Neither calculated nor measured, every value below is a machine-learned model's estimate of what the named method would find. Some random noise has been added.

Here the best-site segregation energy (interface minus semiconductor interior) for a single In atom replacing Ge at the buried interface of Mo-covered Ge (110) (remark: an idealized interface) is given by ML-estimated DFT-r2SCAN as -1.61 eV.
ML-estimated DFT-r2SCAN puts the dopant segregation energy for an extra Al atom between lattice sites at the plane of contact between PtIn2 and Ge (001) (remark: an idealized interface) at -2.46 eV.
Modelling the amorphous Dy2O3/SiGe (001) heterointerface hosting the Hf_i defect (remark: an idealized interface; a learned potential made the glass) with ML-estimated DFT-r2SCAN, one finds that the segregation energy (final minus initial energy as the dopant leaves the semiconductor interior for the best interface site) is -6.7 eV.
Note that the ML-estimated DFT-r2SCAN segregation energy for an interface between BeAu (relaxed from COD 1510595) and Si (111) containing Zn occupying one Si site (remark: an idealized interface) is -1.44 eV.
ML-estimated DFT-r2SCAN predicts the interfacial segregation energy (energy at the preferred interface site, taking the semiconductor interior as zero) for the Co_i defect at an interface site in the Cd/Si (110) stack (remark: an idealized interface) to be -1.12 eV.
Property: segregation energy (energy change on moving the dopant from inside the semiconductor to its most stable interface site); system: an interface between amorphous ScTaO4 and Si (001) containing interstitial Mn (remark: an idealized interface; a learned potential made the glass); ML-estimated DFT-r2SCAN value: about 0.2 eV.
Here the interfacial dopant segregation energy for the Ni interstitial at the boundary between Si (001) and a film of Ti (remark: an idealized interface) is given by ML-estimated DFT-r2SCAN as about -1.5 eV.
Method: ML-estimated DFT-r2SCAN; property: best-site segregation energy; structure: one Cr atom in an interstitial position in the interfacial region of NiSi2/SiGe (110) (remark: an idealized interface); value: -2.61 eV.
The value we adopt for the ML-estimated DFT-r2SCAN segregation energy (negative when the best interface site is more stable than a site inside the semiconductor) of an interface between TiPt3 and Si (111) containing the In_Si substitutional defect (remark: an idealized interface) is -1.1 eV.
For reference, the ML-estimated DFT-r2SCAN segregation energy per atom (most stable interface position minus a position inside the semiconductor) for W at an interstitial site at an interface site in the Ta3Au/Si (110) stack (remark: an idealized interface) is -3.5 eV.
Here the segregation energy (dopant energy at the best interface site minus that inside the semiconductor) for the YSi/SiGe (110) interface with an interstitial Sc atom (remark: an idealized interface) is given by ML-estimated DFT-r2SCAN as -1.36 eV.
Estimated dopant segregation energy for an interstitial Sc atom placed at the ZrVSi-on-Si (110) interface (remark: an idealized interface) (ML-estimated DFT-r2SCAN): -1.9 eV.
Based on ML-estimated DFT-r2SCAN, the dopant segregation energy (positive if the dopant prefers the semiconductor interior to every interface site) for the C_Si substitutional defect located at the SiGe (001)/amorphous La0.6Sc0.4O1.5 boundary (remark: an idealized interface; a learned potential made the glass) is estimated at about -1.26 eV.
Note on Sn on a host lattice site at the interface of amorphous Hf0.7Ga0.3O1.85 on SiGe3 (001) (remark: an idealized interface; a learned potential made the glass): bulk-to-interface transfer energy (dopant energy at the best interface site minus that in the semiconductor) with ML-estimated DFT-r2SCAN is 0.0 eV.
If ML-estimated DFT-r2SCAN is used for interstitial Na where VGe2 meets Si (110) (remark: an idealized interface), the resulting bulk-to-interface segregation energy is -2.1 eV.
Modelling an interstitial vanadium atom at the plane of contact between Ru (hcp) and Si (110) (remark: an idealized interface) with ML-estimated DFT-r2SCAN, one finds that the segregation energy (best interface site versus semiconductor bulk, negative values favour pile-up) is -2.40 eV.
With exchange and correlation described by ML-estimated DFT-r2SCAN, the interface segregation energy (lowest-energy interface site minus semiconductor bulk site) for an interstitial Ag atom at the plane of contact between amorphous Al0.5Ca0.5O0.91N0.23 and Si3Ge (001) (remark: an idealized interface; a learned potential made the glass) is about -1.1 eV.
